Estimates for ideal, clean interfaces

1. ZrRu(100) on a HoTe(100) substrate: ML-predicted r2SCAN+rVV10 work of interfacial separation 2.63 J m⁻²
2. cubic TaN(100) on a NbTe4(100) substrate: ML-predicted r2SCAN+rVV10 work of interfacial separation 1.08 J m⁻²
3. Pm-3m ScRh3(100) on Pm-3n Mo3Si(100): ML-predicted r2SCAN+rVV10 work of interfacial separation 5.4 J m⁻²
4. NdZn(110) on a ThRh3(111) substrate: ML-predicted r2SCAN+rVV10 work of interfacial separation 3.13 J m⁻²
5. Co3O4(110) on a BaSe(100) substrate: ML-predicted r2SCAN+rVV10 work of interfacial separation 1.29 J m⁻²
6. NiWO4(120) on an AlGaN2(100) [wurtzite (11-20)] substrate: ML-predicted r2SCAN+rVV10 work of interfacial separation 2.42 J m⁻²
7. bcc W(111) on a NbSe2(0001) substrate: ML-predicted r2SCAN+rVV10 work of interfacial separation 2.16 J m⁻²
8. K2PtS2(001) on a Pb2ZrTiO6(110) [perovskite (100)] substrate: ML-predicted r2SCAN+rVV10 work of interfacial separation 0.49 J m⁻²
9. Ta2Ni(110) on a hexagonal CdSe(0001)A substrate: ML-predicted r2SCAN+rVV10 (remark: this method failed a lab check: work of separation) work of interfacial separation 2.76 J m⁻²
10. Fd-3m ZnCr2O4(111) on P63/mmc MoTe2(0001): ML-predicted r2SCAN+rVV10 work of interfacial separation 0.37 J m⁻²
11. Ni3Se2(01-12) on a TiN(100) substrate: ML-predicted r2SCAN+rVV10 work of interfacial separation 0.78 J m⁻²
12. NbRu(101) on an AlN(11-20) substrate: ML-predicted r2SCAN+rVV10 (remark: this method failed a lab check: work of separation) work of interfacial separation 2.92 J m⁻²
13. MgSiN2(100) on a RbTmS2(10-11) substrate: ML-predicted r2SCAN+rVV10 work of interfacial separation 1.03 J m⁻²
14. Cu(100) on a Cu2CdSiTe4(001) substrate: ML-predicted r2SCAN+rVV10 (remark: this method failed a lab check: work of separation) work of interfacial separation 1.28 J m⁻²
15. TiSe(10-10) on a Cr5B3(001) substrate: ML-predicted r2SCAN+rVV10 work of interfacial separation 3.5 J m⁻²
16. Si-terminated RuSi(111) (caesium chloride structure)–Sr(111) interface: ML-predicted r2SCAN+rVV10 (remark: this method has passed no lab check, and failed one on pairs that react) work of separation (WoS) 2.65 J m⁻²
17. PtIn2(111) on a Cu2S(102) substrate: ML-predicted r2SCAN+rVV10 (remark: this method failed a lab check: work of separation) work of interfacial separation 1.07 J m⁻²
18. YRh2(111) on a PdCoO2(0001) substrate: ML-predicted r2SCAN+rVV10 work of interfacial separation 4.57 J m⁻²
19. Pt2Si3(10-10) on an AlNbO4(001) substrate: ML-predicted r2SCAN+rVV10 (remark: this method failed a lab check: work of separation) work of interfacial separation 0.71 J m⁻²
20. Zr3Te(110) on an InGaN2(010) [wurtzite (10-10)] substrate: ML-predicted r2SCAN+rVV10 (remark: this method failed a lab check: work of separation) work of interfacial separation 3.63 J m⁻²
21. orthorhombic SrZrO3(001) on a GdScO3(001) substrate: ML-predicted r2SCAN+rVV10 work of interfacial separation 3.19 J m⁻²
22. I41/amd CaCrO4(110) on P42/nmc HfO2(101): ML-predicted r2SCAN+rVV10 work of interfacial separation 1.02 J m⁻²
23. MnPd(110) on a Ti5Si3(10-11) substrate: ML-predicted r2SCAN+rVV10 work of interfacial separation 3.4 J m⁻²
24. MoO2(100) (tugarinovite structure)–Bi(0001) interface: ML-predicted r2SCAN+rVV10 (remark: this method has passed no lab check, and failed one on pairs that react) work of separation (WoS) 0.57 J m⁻²